Surrogate-model predictions

Task: estimate the ML-estimated r2SCAN+rVV10 result for Fm-3m Ir(110) on P63/mmc PtSb(10-11).
Answer: work per unit area to separate the interface into two free surfaces 3.63 J/m^2

Q: What does ML-estimated r2SCAN+rVV10 give for hexagonal ZnO(10-10) covered by hexagonal Pt2B(0001) (remark: this method failed a lab check: work of separation)?
A: The work per unit area to separate the interface into two free surfaces is 1.89 J/m^2.

Task: estimate the ML-estimated r2SCAN+rVV10 result for rhombohedral BiFeO3(11-20) covered by tetragonal Ta2B(101) (remark: this method failed a lab check: work of separation).
Answer: work per unit area to separate the interface into two free surfaces 3.85 J/m^2

Task: estimate the ML-estimated r2SCAN+rVV10 result for Fm-3m TbAs(100) on Fm-3m Pb(111).
Answer: work per unit area to separate the interface into two free surfaces 0.74 J/m^2

Q: What does ML-estimated r2SCAN+rVV10 give for I4/mmm NbPd3(001) on P63/mmc Ti(10-11)?
A: The work per unit area to separate the interface into two free surfaces is 5.03 J/m^2.

Task: estimate the ML-estimated r2SCAN+rVV10 result for tetragonal Gd2BiO2(101) covered by tetragonal TaO2(110).
Answer: work per unit area to separate the interface into two free surfaces 2.26 J/m^2

Task: estimate the ML-estimated r2SCAN+rVV10 result for GaSe(0001) [P-6m2] covered by orthorhombic Rb2S3(110).
Answer: work per unit area to separate the interface into two free surfaces 0.23 J/m^2

Q: What does ML-estimated r2SCAN+rVV10 give for Pm-3m YbIn(110) on Fm-3m PbF2(111) (remark: this method failed a lab check: work of separation)?
A: The work per unit area to separate the interface into two free surfaces is 1.16 J/m^2.

Task: estimate the ML-estimated r2SCAN+rVV10 result for rhombohedral Sr3V2O8(01-12) covered by hexagonal GaN(11-20).
Answer: work per unit area to separate the interface into two free surfaces 1.02 J/m^2

Task: estimate the ML-estimated r2SCAN+rVV10 result for hexagonal La(0001) covered by cubic Pd(110).
Answer: work per unit area to separate the interface into two free surfaces 4.42 J/m^2

Task: estimate the ML-estimated r2SCAN+rVV10 result for tetragonal Ni3P(110) covered by cubic HoHg(110).
Answer: work per unit area to separate the interface into two free surfaces 2.69 J/m^2

Task: estimate the ML-estimated r2SCAN+rVV10 result for P6/mmm YCu5(11-21) on Pm-3m AuZn(110).
Answer: work per unit area to separate the interface into two free surfaces 2.87 J/m^2

Task: estimate the ML-estimated r2SCAN+rVV10 result for tetragonal Ti2N(110) covered by orthorhombic VB(010).
Answer: work per unit area to separate the interface into two free surfaces 5.24 J/m^2

Q: What does ML-estimated r2SCAN+rVV10 give for orthorhombic CoGe2(110) covered by tetragonal Nb3B2(100)?
A: The work per unit area to separate the interface into two free surfaces is 4.44 J/m^2.

Q: What does ML-estimated r2SCAN+rVV10 give for hexagonal MoP(0001) covered by cubic RhSi(111)?
A: The work per unit area to separate the interface into two free surfaces is 4.95 J/m^2.

Task: estimate the ML-estimated r2SCAN+rVV10 result for P-3m1 PtTe2(0001) on P6422 TaSi2(10-11).
Answer: work per unit area to separate the interface into two free surfaces 1.22 J/m^2